All values below are estimates from a machine-learned model of what the named method would give, not calculations or measurements. Some random noise has been added.

Within the ML-r2SCAN approximation, the dopant segregation energy (best interface site relative to the semiconductor interior, negative if the interface is preferred) for As on a host lattice site at the SiGe(110) face beneath a layer of Ca5Ge3 (remark: an idealized interface) takes the value -2.76 eV.
What does ML-r2SCAN give for the segregation energy of substitutional Sb on the Si site at the interface between ZrGe (FeB type) and SiGe(001) (remark: an idealized interface)? about -1.3 eV.
We consider the Fe interstitial at the interface of Si(110) with an overlayer of Pt7Cu (remark: an idealized interface), for which the ML-r2SCAN segregation energy per dopant atom is -1.85 eV.
The ML-r2SCAN value of the bulk-to-interface transfer energy (dopant energy at the best interface site minus that in the semiconductor) for interstitial Ta where PdSn4 (relaxed from COD 1536196) meets Si(110) (remark: an idealized interface) is -1.8 eV.
The best-site segregation energy (interface minus semiconductor interior) that ML-r2SCAN assigns to an interstitial B atom sitting between the amorphous Hf0.6Mg0.4O1.6 film and the Si(001) surface (remark: an idealized interface; a learned potential made the glass) is about -1.78 eV.
In the case of Mg on a host lattice site located at the Si(110)/V3Pd boundary (remark: an idealized interface), the minimum segregation energy (interface minus semiconductor interior, at the most favourable site) from ML-r2SCAN is -3.1 eV.
The segregation energy (best interface site versus semiconductor bulk, negative values favour pile-up) that ML-r2SCAN assigns to an interstitial Zr atom at an interface site in the Ti3Rh5/Si(111) stack (remark: an idealized interface) is -3.3 eV.
For a system consisting of Te occupying one Si site in the interfacial region of NiGa/SiGe(001) (remark: an idealized interface), the ML-r2SCAN solute segregation energy (energy with the dopant at its preferred interface site less that with it in the semiconductor) is about -1.6 eV.
This section concerns a single Li interstitial at the plane of contact between HfGe and Si(111) (remark: an idealized interface), whose energy of segregation (dopant at the optimal interface site minus dopant in the semiconductor) in ML-r2SCAN is -0.4 eV.
When Ga occupying one Ge site at the interface of Sc on Ge(111) (remark: an idealized interface) is treated with ML-r2SCAN, the segregation energy (negative when the best interface site is more stable than a site inside the semiconductor) is about -0.4 eV.
Question: For a single B atom replacing Si sitting between the amorphous Si0.7Ge0.3O2 film and the Si(001) surface (remark: an idealized interface; a learned potential made the glass), what is the segregation energy (negative when the best interface site is more stable than a site inside the semiconductor) in ML-r2SCAN? Answer: -0.71 eV.
The short answer is that the ML-r2SCAN segregation energy per dopant atom for substitutional Ge at the buried interface of Nb3Rh (relaxed from COD 1538197)-covered Si(110) (remark: an idealized interface) is 0.1 eV.
